Surrogate-model predictions

| crystal | symmetry | system | method | migration barrier [eV] |
|---|---|---|---|---|
| bixbyite scandium oxide | Ia-3 | vanadium diffusing interstitially, doubly positive | estimated DFT-HSE06 | 2.32 |
| 3C-silicon carbide | F-43m | Vac_Si-mediated I_Si diffusion, doubly negative | estimated DFT-r2SCAN | 4.02 |
| zinc-blende ZnTe | F-43m | Mn diffusing interstitially, singly positive | surrogate DFT-HSE06 | 0.49 |
| SnO2 | P42/mnm | Fe migration by the interstitial mechanism, rutile, charge 0 | ML-DFT-r2SCAN | 0.42 |
| rhombohedral lithium tantalate | R3c | Ru diffusing interstitially, doubly positive | ML-predicted DFT-r2SCAN | 2.68 |
| YOF | R-3m | Na migration by the interstitial mechanism, rhombohedral, charge +1 | ML-DFT-r2SCAN | 1.75 |
| ordered crystalline IGZO | P2/m | Si diffusing interstitially, doubly positive | ML-predicted DFT-r2SCAN | 1.29 |
| β-gallium oxide | C2/m | Vac_Ga-mediated Li_Ga diffusion, net charge -5 | ML-estimated DFT-r2SCAN | 1.58 |
| CdTe | F-43m | Mo migration by the interstitial mechanism, zinc-blende, charge +4 | ML-estimated DFT-r2SCAN | 1.18 |
| polar orthorhombic hafnium oxide | Pca2_1 | C diffusing interstitially, doubly positive | ML-DFT-r2SCAN | 1.07 |
| fcc nickel | Fm-3m | Vac_Ni-mediated S_Ni diffusion | ML-DFT-r2SCAN | 1.13 |
| θ-alumina | C2/m | Mn diffusing interstitially, singly positive | ML-DFT-r2SCAN | 0.37 |